A fitted model's guesses (not simulated directly):

compound & space group & functional & remark & result \\
\hline
tetragonal Zn3BeS4 & I-42m & ML-r2SCAN meta-GGA & - & ion-clamped dielectric constant (r²SCAN) 5.34 \\
Al0.75Ga0.25P/In0.375Al0.625As0.75P0.25 on GaAs(001) & - & ML-HSE06 + spin-orbit coupling & this method failed a lab check & valence band offset of Al0.75Ga0.25P with respect to In0.375Al0.625As0.75P0.25 -0.42 eV \\